{"compound": "amorphous SiO2/HfO2 with a mixed-oxide dipole layer (50% Ge, 50% W, 10.9×10¹⁴ cations/cm²)", "method": "ML-r²SCAN", "remark": "a learned potential made the glass; this method failed a lab check; the HfO2 is largely crystalline", "threshold shift [V]": -0.20}
{"compound": "orthorhombic RbO(001)/tetragonal Sr4As2O(001) stack", "method": "ML-r²SCAN+rVV10 with HSE06 band edges", "valence offset (film less substrate) [eV]": 0.9}
{"compound": "Au21Sc10Mg2Sr6", "space_group": "P1", "method": "ML-r²SCAN", "shear modulus [GPa]": 24}
{"compound": "Cr2Ca3Ba3N8", "space_group": "P2_12_12_1", "system": "neutral missing N atom, under nitrogen-rich conditions", "method": "ML-r²SCAN", "defect formation energy [eV]": 2.4}